Surrogate-model predictions

zinc-blende GaP (space group F-43m), nearest-neighbor pair of a vacant Ga site and F on the P site; ML-HSE06; Fermi-level-dependent binding energy at mid-gap 3.23 eV
cubic GaAs, barium substituting for gallium next to substitutional copper on the gallium sublattice; surrogate HSE06 (remark: shallow levels aren't counted); position of the -2/-3 level above the VBM 1.01 eV
TiO2 (space group I41/amd), interstitial Ge [+2], anatase; ML-r2SCAN; activation energy for migration 0.99 eV
zinc-blende ZnTe, La_i carrying total charge +3; surrogate HSE06; rate-limiting migration barrier 1.43 eV
3C-SiC, nearest-neighbour pair of one P atom in place of a host Si atom and interstitial Li; ML-HSE06; complex binding energy for total charge +2 -0.53 eV
bixbyite In2O3 (space group Ia-3), I_O-Cl_i complex; surrogate HSE06; binding energy (positive if they attract) (between neutral defects) -0.27 eV
polar orthorhombic HfO2 (space group Pca21), one N atom in place of a host O atom immediately neighbouring one Lu atom in place of a host Hf atom; ML-predicted HSE06; binding energy of the pair in charge state +1 0.5 eV
orthorhombic Si2N2O, complex of Cl in place of one O atom and a Li interstitial; surrogate HSE06 (remark: shallow levels aren't counted); ε(+2/0) measured down from the conduction band edge 3.14 eV
α-Al2O3, W_Al–V_Al complex in the -2 charge state; ML-estimated r2SCAN; migration barrier 2.84 eV
diamond cubic silicon (space group Fd-3m), complex formed by the vanadium interstitial and the manganese interstitial; surrogate HSE (remark: shallow levels aren't counted); transition level below conduction band (+1/0) 0.35 eV
Hf0.5Zr0.5O2 in hafnia's polar orthorhombic form, with Hf and Zr in alternate (001) planes, C_O-Sr_Hf pair; estimated HSE06 (remark: shallow levels aren't counted); transition level for 0/-1 relative to the VBM 3.44 eV
C54 TiSi2, vacancy-assisted Mg on Si sites (with V_Si); ML-estimated r2SCAN; kinetic barrier to long-range diffusion 1.14 eV